crystal; space group; case; theory; ionization energy [eV]
Fe3(CO3)2; R-3c; (10-14) surface; ML-r²SCAN; 4.17
indium cerium sulfide InCeS3; P-31m; (0001) surface; ML-r²SCAN+rVV10; 5.36
copper palladium oxide CuPdO3; P21/c; (010) surface; ML-r²SCAN+rVV10; 6.37
sodium scandium sulfide NaScS2; P-4m2; (001) surface; ML-r²SCAN; 4.03
C11H16BrN; P21; (112) surface; ML-r²SCAN; 5.67
InP; Pbam; (100) surface; ML-r²SCAN+rVV10; 5.38
KNaGaNbO5; P4/nmm; (001) surface; ML-r²SCAN; 4.22
LaSeBr; R-3m; (0001) surface; ML-r²SCAN; 6.85
RbSrCaH3Se; P4/nmm; (001) surface; ML-r²SCAN; 3.56
Ba3Ga2CuMo2O13; P63/mmc; (11-20) surface; ML-r²SCAN; 5.75
beryllium zinc gallium sulfide BeZnGa4S8; Aea2; (100) surface; ML-r²SCAN+rVV10; 6.53
TlNi2GeVO7; R-3; (0001) surface; ML-r²SCAN+U; 5.86
Na4SCl2; I4/mmm; (001) surface; ML-r²SCAN+rVV10; 4.71
strontium zinc phosphide SrZn2P2; P-3m1; (10-12) surface; ML-r²SCAN; 3.88
silver mercury oxide Ag6HgO4; Pmmn; (021) surface; ML-r²SCAN; 5.52
Sr2AlGeP; P21/m; (100) surface; ML-r²SCAN; 3.01
Cs2CeAs2O6; C2/m; (20-1) surface; ML-r²SCAN+rVV10; 4.41
germanium(IV) selenide (GeSe2); P21/c; (100) surface; ML-r²SCAN+rVV10; 6.09
lithium silver oxide LiAgO; I4/mmm; (103) surface; ML-r²SCAN; 4.50
francium bismuth magnesium chloride FrBiMgCl6; P312; (11-20) surface; ML-r²SCAN+U+rVV10; 7.08
gallium monoarsenide (GaAs); F-43m; (110) surface; ML-r²SCAN+rVV10; 5.17
stannous sulfide (SnS); Pnma; (001) surface; ML-r²SCAN+rVV10; 4.84
potassium zinc indium selenide KZn2InSe4; I-42m; (102) surface; ML-r²SCAN; 5.39
Cs8CdIn10; P4/nnc; (210) surface; ML-r²SCAN; 2.12
BaFe2Se4; I4/m; (101) surface; ML-r²SCAN; 5.51
strontium orthovanadate (Sr3V2O8); P21; (100) surface; ML-r²SCAN; 6.21
ordered In0.5Ga0.5As; Pmc21; (110) surface; ML-r²SCAN; 5.14
Au2AlN3; Cmc21; (100) surface; ML-r²SCAN+rVV10; 5.66
alpha-potassium tetrafluoroargentate(II); -; (100) surface; ML-r²SCAN; 5.21
barium calcium cobalt nitride BaCaCoN2; C2/m; (131) surface; ML-r²SCAN; 2.23
Li6Zn4TeW5N14; P-1; (001) surface; ML-r²SCAN; 5.10
Cs3Y(PO4)2; P-3m1; (0001) surface; ML-r²SCAN; 4.89